## ordered InSe0.5S0.5 (P3m1, No. 156), (0001)-oriented surface
ML-r2SCAN+D4 results
ionization energy: 5.9 eV

## Ag2AuAsS4 (Imm2), (010) surface
ML-r2SCAN results
ionization energy: 5.5 eV

## MoHgV2N6 (I4/m, No. 87), (100)-oriented surface
ML-r2SCAN results
ionization energy: 5.6 eV

## Ca2Be2SiN4 (C2/c), (100) surface
ML-r2SCAN results
ionization energy: 2.7 eV

## MnMg4Te4Se (I-4, No. 82), (210)-oriented surface
ML-r2SCAN+rVV10 results
ionization energy: 5.8 eV

## HgFe2F8 (Cmmm), (010) surface
ML-r2SCAN+U results
ionization energy: 9.0 eV

## ThSrSe3 (Pnma, No. 62), (100)-oriented surface
ML-r2SCAN+rVV10 results
ionization energy: 5.8 eV

## LiSeAl3O4 (I41/a, No. 88), (001)-oriented surface
ML-r2SCAN+rVV10 results
ionization energy: 6.0 eV